Compound; Functional; Schottky barrier Φn [eV]
Tl(0001) deposited on MgF₂(100); ML-r2SCAN+rVV10 with HSE06 band edges; 1.61
Na(110) deposited on MgAl₂O₄(001); ML-r2SCAN+rVV10 with HSE06 band edges; 1.74
Cu3Au(111) on SrF2(110) (fluorite structure); ML-r2SCAN+rVV10 with HSE06 band edges; 4.25
Cu(111) deposited on CaZrO₃(001); ML-r2SCAN+rVV10 with HSE06 band edges; 1.91